These calculated values have been blurred a little, so none is exact.

Checked the approximate r2SCAN total energy with the impurity replacing Ge in the first atomic layer of Si0.5Ge0.5 minus that with it at the main interface site for Al replacing Ge or Si at the interface between Si0.5Ge0.5 and the Si(110) substrate (1.19×10¹⁴ cm⁻²) (remark: the alloy is an ordered stand-in) and got 0.04 eV.
With approximate HSE06, the metastable charge-state transition level (0/−) under the CBM for As at a substitutional site adjacent to Si at a substitutional site (As_C–Si_C) in diamond (C) is about 0.7 eV.
For O as an interstitial at the interface of GaAs on Ge(110) (1.46×10¹⁴ per cm²), the segregation energy from bulk GaAs expected from approximate r2SCAN is -0.8 eV.
For Be on C's site next to Sn on C's site in C (Fd-3m), the approximate r2SCAN charge-state transition level (−/2−) referenced to the VBM is about 4.87 eV.
Turning to S on O's site next to interstitial Li in monoclinic HfO2 (P21/c) (remark: a level of S_O–Li_i may be missing), the approximate PBE0 charge-state transition level (3+/+) referenced to the VBM amounts to about 1.98 eV.
The approximate r2SCAN+rVV10 with HSE06 band edges conduction band offset of BiCuS2 with respect to Bi2Ti4O11 for BiCuS2(100) deposited on Bi2Ti4O11(100) is about -0.2 eV.
The electron injection barrier shift obtained with approximate HSE06+SOC for a-Ti0.50Si0.50/Si (contact sample 10, dopant: B_Si, plane 3, site 2, NN: 4 Si) is about 0.70 eV.
Modelling Al incorporated on the Ge sublattice adjacent to N incorporated on the O sublattice (Al_Ge–N_O) in tetragonal GeO2 (remark: Al_Ge–N_O(+4) may not be converged; Al_Ge–N_O(+3) has rearranged away from the named sites) with approximate HSE06, one finds that the charge-state transition level (4+/3+) under the CBM is about 2.7 eV.
The approximate r2SCAN result for the metastable charge-state transition level (0/−) referenced to the VBM of Al incorporated on the Hf sublattice adjacent to Al incorporated on the Zr sublattice (Al_Hf–Al_Zr) in HfZrO4 (Pc, ordered alloy structure) (remark: the host may rearrange around Al_Hf–Al_Zr(0)) is about 0.57 eV.
Based on approximate r2SCAN, the work of separation with slabs frozen at the interface geometry for a largely disordered Cd3Ca gate on a-Al2O3, with 2 O/nm² at the interface (remark: a learned potential made the glass) is estimated at 2.4 J/m^2.
The entry for Be incorporated on the Si sublattice adjacent to Cl incorporated on the C sublattice (Be_Si–Cl_C) in 4H-SiC records the approximate r2SCAN Eb (positive = bound) for Be_Si (q = -2) + Cl_C (q = +2) -> (Be_Si–Cl_C) (q = 0) as about 3.59 eV.
Entry for Al on Hf's site next to Ta on Hf's site in HfO2 (Pca21) (remark: some electrons of Al_Hf–Ta_Hf(-6) may be the host's own; Al_Hf–Ta_Hf(-6) may not be converged; some electrons of Ta_Hf(-5) may be the host's own; Ta_Hf(-5) may not be converged): approximate r2SCAN Eb (positive = bound) for Al_Hf (q = -1) + Ta_Hf (q = -5) -> (Al_Hf–Ta_Hf) (q = -6) = -0.3 eV.
Question: For Sb migration by the vacancy mechanism in C (Fd-3m, diamond-cubic, on C's site, paired with a vacancy of C, charge -1) (remark: r2SCAN's barrier changed by -0.91 eV from the smaller supercell to the larger, so it may not be converged in the cell's size), what is the 3D migration barrier in approximate r2SCAN? Answer: about 10.3 eV.
The approximate r2SCAN+rVV10 with HSE06 band edges result for the φBp of the Ta2GaC(0001)/Sr2Ge(100) interface (remark: this method failed a lab check: a barrier's change between two metals on one substrate) is 0.76 eV.
The metastable charge-state transition level (2+/+) under the CBM obtained with approximate HSE06 for Si on In's site next to a vacancy of As in CuAu-I ordered InGaAs2 (P-4m2, an ordered alloy) is about 0.19 eV.
For the highest saddle-point energy for solute jumps for V_Mg-mediated Sc_Mg diffusion in rock-salt MgO (Fm-3m, singly negative), the approximate HSE06 value is 2.9 eV.
